Approximate values from a learned model for materials that may not exist (not first-principles results)

When a neutral Se vacancy in terbium yttrium selenide (TbYSe3) (R3m, no. 160) (Se-rich) is calculated with ML-r²SCAN+D4, the E_f is 4.44 eV. We ran ML-DFT (r2SCAN) on vanadium tungsten fluoride (VW5F4) (P4/mmm, no. 123) and found that its predicted band gap is 0.00 eV. When YTaO4(001) deposited on TaON(11-1) is calculated with ML-r²SCAN+rVV10 with HSE06 band edges, the valence-band offset (film minus the substrate) is -1.77 eV. We ran ML-hybrid DFT (HSE06) on SrMn6Ga8Co7 (Pmmm) and found that its predicted band gap is 0.00 eV. We ran ML-r²SCAN with HSE06's shift on melt-quenched amorphous Si0.77Ti0.19Hf0.04O0.63N0.91 (remark: a learned potential made the glass; this method failed a lab check) and found that its predicted optical band gap Eg from the Tauc plot is 3.41 eV. When a-Co59Ta27B14 (at.%) is calculated with ML-DFT (r2SCAN) (remark: a learned potential made the glass; the modulus is about 15% above a fully relaxed glass's), the elastic modulus is 188 GPa. When the (10-14) facet of scandium indium fluoride (ScInF6) (R-3, no. 148) (from the bulk band edges) is calculated with ML-DFT (r2SCAN), the ionisation energy is 11.22 eV. We ran ML-r²SCAN+rVV10 with HSE06 band edges on PdF4(010) deposited on rhombohedral LaAlO3(0001) and found that its valence-band offset (film minus the substrate) is -1.03 eV. When the SiGe(110)–Sn interface is calculated with ML-r²SCAN with HSE06 band edges (remark: this method failed a lab check), the φBn is 0.78 eV. We ran ML-DFT (r2SCAN) on indium scandium antimonide (In3ScSb4) (Cm, no. 8) and found that its clamped-ion dielectric permittivity ε(∞) is 12.5. When Na6TaSbS8 (P-4, no. 81) is calculated with ML-r²SCAN+rVV10, the hole effective mass mh* is 3.4 m_0. We ran ML-r²SCAN+rVV10 on the (130) facet of manganese copper mercury sulfide (MnCu2HgS4) (Cm, no. 8) and found that its work function Φ is 5.81 eV. We ran ML-r²SCAN and HSE06 on calcium aluminum titanium oxide (CaAl2TiO6) (C2/c, no. 15) and found that its low-frequency dielectric constant is 10.2. We ran ML-DFT (r2SCAN) on the (021) facet of lanthanum iridium tantalum oxide (LaIrTa2O8) (P2, no. 3) and found that its surface formation energy is 1.33 J m⁻². When Ba2TiSiP4 (C2, no. 5) is calculated with ML-DFT (r2SCAN), the elastic shear modulus is 25.7 GPa. We ran ML-r²SCAN with HSE06's shift on melt-quenched amorphous As44Sb26Te30 (at.%) (remark: a learned potential made the glass; this method failed a lab check) and found that its predicted optical band gap Eg from the Tauc plot is 0.50 eV.